Rough figures, taken from calculations and perturbed at random

* monoclinic ZrO2, Ta–C defect pair (Ta_Zr–C_O): approximate HSE06 hybrid DFT transition level (5+/-) above E_v 2.44 eV
* wurtzite AlN, Hf–Hf defect pair (Hf_Al–Hf_Al): approximate HSE06 hybrid DFT acceptor ionization energy (0/-) 5.25 eV
* alpha-quartz GeO2 (P3121), F on O's site next to Hf on Ge's site: approximate HSE06 hybrid DFT (remark: F_O–Hf_Ge(-1) has rearranged away from the named sites) transition level (+/-) above E_v 4.11 eV
* tetragonal HfSiO4 (I41/amd), Si–N defect pair (Si_Hf–N_O): approximate HSE06 hybrid DFT transition level (3+/+) above E_v 2.09 eV
* 2H-WSe2 (P63/mmc), Se vacancy: approximate HSE06 hybrid DFT acceptor ionization energy (0/-) 1.27 eV
* monoclinic HfO2 (P21/c), vacancy–Sn defect pair (V_Hf–Sn_Hf): approximate HSE06 hybrid DFT (remark: the host may rearrange around Sn_Hf–v_Hf(0); the host may rearrange around Sn_Hf–v_Hf(-1); Sn_Hf–v_Hf can rearrange into a lower defect) acceptor ionization energy (0/-) 1.75 eV
* wurtzite ZnO (P63mc), Cu–Al defect pair (Cu_Zn–Al_Zn): approximate HSE06 hybrid DFT donor level (+/0) above E_v 2.34 eV
* 4H-SiC (P63mc), P on C's site next to a vacancy of Si: approximate HSE06 hybrid DFT (remark: P_C–v_Si(0) can rearrange into a lower defect; P_C–v_Si(-1) can rearrange into a lower defect; P_C–v_Si can rearrange into a lower defect) acceptor ionization energy (0/-) 0.89 eV
* monoclinic InGaZnO4 (P2/m), O–Si defect pair (O_i–Si_Ga), ordered arrangement of the alloy atoms: approximate HSE06 hybrid DFT transition level (+/-) above E_v 2.81 eV
* wurtzite GaN (P63mc), S on N's site next to a vacancy of N: approximate HSE06 hybrid DFT (remark: S_N–v_N(+4) may not be converged; at or just beyond a band edge in HSE06) transition level (4+/2+) above E_v 0.04 eV
* 2H-MoS2, F incorporated on the S sublattice: approximate HSE06 hybrid DFT donor level (+/0) above E_v 0.23 eV
* α-quartz SiO2, O-site vacancy: approximate HSE06 hybrid DFT acceptor ionization energy (0/-) 7.83 eV
* diamond cubic Si (Fd-3m), Zn–Sb defect pair (Zn_Si–Sb_Si): approximate HSE06 hybrid DFT acceptor ionization energy (0/-) 0.3 eV
* cubic Y2O3 (Ia-3), F on O's site next to a vacancy of O: approximate HSE06 hybrid DFT (remark: at or just beyond a band edge in HSE06) triple acceptor level (2-/3-) above E_v 5.76 eV
* zincblende InP, vacancy–Si defect pair (V_In–Si_In): approximate HSE06 hybrid DFT (remark: Si_In–v_In can rearrange into a lower defect) double acceptor level (-/2-) above E_v 1.04 eV
* monoclinic ordered Hf0.5Zr0.5O2 (Pc), Ta–Si defect pair (Ta_Hf–Si_Hf), ordered arrangement of the alloy atoms: approximate HSE06 hybrid DFT double donor level (2+/+) above E_v 1.31 eV
* diamond (C), substitutional O: approximate HSE06 hybrid DFT acceptor ionization energy (0/-) 4.13 eV
* diamond-cubic Ge, O–F defect pair (O_i–F_i): approximate HSE06 hybrid DFT transition level (+/-) above E_v -0.44 eV
* wurtzite BeO (P63mc), vacancy of O next to a vacancy of O: approximate HSE06 hybrid DFT donor level (+/0) above E_v 3.85 eV
* zincblende Si0.5Ge0.5 (F-43m), Ga–Ga defect pair (Ga_Si–Ga_Si), ordered arrangement of the alloy atoms: approximate HSE06 hybrid DFT double acceptor level (-/2-) above E_v 0.47 eV
* cubic ZnTe (F-43m), Zn-site vacancy: approximate HSE06 hybrid DFT double acceptor level (-/2-) above E_v 0.71 eV
* beta-Si3N4, vacancy–O defect pair (V_N–O_N): approximate HSE06 hybrid DFT (remark: O_N–v_N(+4) may not be converged; at or just beyond a band edge in HSE06) transition level (4+/2+) above E_v -0.59 eV
* cubic GaAs, C–As defect pair (C_As–As_Ga): approximate HSE06 hybrid DFT acceptor ionization energy (0/-) 1.37 eV
* MgO (Fm-3m), Li on Mg's site next to a vacancy of Mg: approximate HSE06 hybrid DFT double acceptor level (-/2-) above E_v 0.76 eV